Estimated by a model fitted to DFT

ML-estimated r²SCAN+rVV10 predicts that trigonal Ti2O(10-10)/hexagonal MoSe2(0001) (remark: this method failed a lab check: work of separation) has an interfacial work of separation of 1.95 J m⁻².
ML-estimated r²SCAN+rVV10 predicts that orthorhombic Y3Ge5(001)/face-centered cubic Pd(110) has an interfacial work of separation of 4.06 J m⁻².
ML-estimated r²SCAN+rVV10 gives cubic KBr(110)/orthorhombic LaInO3(100) an interfacial work of separation of 0.48 J m⁻².
ML-estimated r²SCAN+rVV10 predicts that the interface between Y(0001) and LaInO3(001) (orthorhombic perovskite structure) (remark: this method failed a lab check: a work of adhesion's change between two substrates) has an interfacial work of separation of 4.1 J m⁻².
ML-estimated r²SCAN+rVV10 gives tetragonal BaS3(100)/orthorhombic LaOS(111) an interfacial work of separation of 0.67 J m⁻².
ML-estimated r²SCAN+rVV10 gives Ima2 Ca2Al2O5(010) on Pnnm OsP2(010) an interfacial work of separation of 1.41 J m⁻².
ML-estimated r²SCAN+rVV10 gives tetragonal TiAlN2(001) [rock salt (100)]/tetragonal Mo2N(001) an interfacial work of separation of 4.7 J m⁻².
ML-estimated r²SCAN+rVV10 gives monoclinic TaSb2(001)/cubic Laves phase YNi2(100) an interfacial work of separation of 2.98 J m⁻².
ML-estimated r²SCAN+rVV10 gives fcc Cu(100)/cubic PbS(111) (remark: this method failed a lab check: work of separation) an interfacial work of separation of 0.77 J m⁻².
ML-estimated r²SCAN+rVV10 gives cubic ScAs(100)/cubic TaIr3(111) an interfacial work of separation of 2.78 J m⁻².
ML-estimated r²SCAN+rVV10 gives Fm-3m ZrC(100) on I4/mmm Ba2PbO4(001) (remark: this method failed a lab check: work of separation) an interfacial work of separation of 1.36 J m⁻².
ML-estimated r²SCAN+rVV10 gives hexagonal K3Bi(0001)/hexagonal MoS2(0001) an interfacial work of separation of 0.42 J m⁻².
ML-estimated r²SCAN+rVV10 gives P63/mmc Cr2AlC(0001) on Pnma SrIn2O4(100) (remark: this method failed a lab check: work of separation) an interfacial work of separation of 3.46 J m⁻².
ML-estimated r²SCAN+rVV10 gives Fm-3m Ir2P(100) on I4/mcm Mo2B(101) an interfacial work of separation of 5.9 J m⁻².
ML-estimated r²SCAN+rVV10 predicts that tetragonal InGaP2(100) [zincblende (110)]/B1 MgO(100) has an interfacial work of separation of 0.42 J m⁻².
ML-estimated r²SCAN+rVV10 predicts that α-W(100)/tetragonal MgH2(101) (remark: this method failed a lab check: work of separation) has an interfacial work of separation of 2.73 J m⁻².
ML-estimated r²SCAN+rVV10 predicts that P4/mmm MnGa(001) on P4/nmm HfSiS(001) has an interfacial work of separation of 1.66 J m⁻².
ML-estimated r²SCAN+rVV10 predicts that tetragonal Ta2Ni(101)/orthorhombic Pd2B(010) has an interfacial work of separation of 4.55 J m⁻².
ML-estimated r²SCAN+rVV10 gives cubic SrMg(100)/CsCl-type ErMg(100) an interfacial work of separation of 1.66 J m⁻².
ML-estimated r²SCAN+rVV10 gives the interface between Ta(110) and SnO2(100) (rutile structure) (remark: this method failed a lab check: a work of adhesion's change between two substrates) an interfacial work of separation of 4.62 J m⁻².
ML-estimated r²SCAN+rVV10 gives cubic BaF2(110)/pyrochlore-type La2Zr2O7(110) an interfacial work of separation of 0.66 J m⁻².
ML-estimated r²SCAN+rVV10 predicts that the interface between TiN(001) and ScN(001) (rock salt structure) (remark: this method failed its lab check) has an interfacial work of separation of 0.86 J m⁻².
ML-estimated r²SCAN+rVV10 gives face-centered cubic Au(111)/tetragonal Ta2B(101) an interfacial work of separation of 3.6 J m⁻².
ML-estimated r²SCAN+rVV10 gives Fm-3m Al(110) on Fm-3m Co(111) an interfacial work of separation of 3.42 J m⁻².
ML-estimated r²SCAN+rVV10 gives cubic LaSn3(100)/tetragonal InBi(001) an interfacial work of separation of 0.95 J m⁻².
ML-estimated r²SCAN+rVV10 predicts that tetragonal Pd4S(100)/cubic CuCl(110) (remark: this method failed a lab check: work of separation) has an interfacial work of separation of 1.25 J m⁻².
ML-estimated r²SCAN+rVV10 predicts that cubic TbHg(110)/fluorite-type DyH2(110) has an interfacial work of separation of 1.75 J m⁻².
ML-estimated r²SCAN+rVV10 predicts that P4/nmm HfSiS(001) on P-3m1 Pr2O2S(01-11) (remark: this method failed a lab check: work of separation) has an interfacial work of separation of 0.46 J m⁻².
ML-estimated r²SCAN+rVV10 gives cubic ZrRu(100)/orthorhombic BiVO4(010) (remark: this method failed a lab check: work of separation) an interfacial work of separation of 3.45 J m⁻².
ML-estimated r²SCAN+rVV10 predicts that face-centered cubic Pd(111)/trigonal TiSe2(0001) has an interfacial work of separation of 1.42 J m⁻².
ML-estimated r²SCAN+rVV10 predicts that cubic Cs2TeBr6(100)/matlockite-type NdOCl(001) has an interfacial work of separation of 0.21 J m⁻².
ML-estimated r²SCAN+rVV10 gives matlockite-type BaHCl(001)/tetragonal Ba3In2O6(001) an interfacial work of separation of 0.58 J m⁻².